formula; symmetry; theory; spin-orbit-corrected cohesive energy E_coh [eV/atom]
NaBiMg2O4; P-1; ML-DFT (r2SCAN); 4.31
ordered Sr0.5Ca0.5MnO3; Pmn2_1; ML-DFT (r2SCAN); 5.32
TiAg3NF10; Cm; ML-DFT (r2SCAN); 3.68
ScNb4Mo3; P4/mmm; ML-DFT (r2SCAN); 5.79
Al2InFeSb4; P-4m2; ML-DFT (r2SCAN); 3.09
YPt6Sn4; P-6m2; ML-DFT (r2SCAN); 4.86
ordered SrSe0.25S0.75; R-3m; ML-r²SCAN+rVV10; 4.96
LaIn2PdBi2; Pmc21; ML-r²SCAN+rVV10; 3.42
Pt7Mn; Fm-3m; ML-DFT (r2SCAN); 5.17
HfCo2P2; I4/mmm; ML-r²SCAN+rVV10; 5.48
Hf4AsTeCl2; P2/m; ML-r²SCAN+rVV10; 5.31
Sc4Pt3; R-3m; ML-DFT (r2SCAN); 5.68
Ca2Cu3Zn14; R-3m; ML-DFT (r2SCAN); 2.15
Rb3AcBi2Te6; C2/m; ML-r²SCAN+rVV10; 3.00
HfCu4Ir; F-43m; ML-DFT (r2SCAN); 4.98
Ti3VSe6; P6_322; ML-DFT (r2SCAN); 4.60